Rough figures, taken from calculations and perturbed at random

m-HfO$_{2}$, Ba–Lu complex (Ba$_{\mathrm{Hf}}$–Lu$_{\mathrm{Hf}}$) by approximate HSE06 hybrid DFT (remark: the host may rearrange around Ba_Hf–Lu_Hf(-1)) → trap level E$_{t}$ − E$_{v}$ (-1/-3) 1.89 eV
α-Al2O3 (space group R-3c), N on O's site next to Si on Al's site by approximate HSE06 hybrid DFT → trap level E$_{t}$ − E$_{v}$ (+2/+1) 1.21 eV
HfZrO$_{4}$ (space group Pc), La–Y complex (La$_{\mathrm{Zr}}$–Y$_{\mathrm{Zr}}$), alloy in an ordered configuration by approximate HSE06 hybrid DFT (remark: the host may rearrange around La_Zr–Y_Zr(+1)) → trap level E$_{t}$ − E$_{v}$ (+1/0) 0.39 eV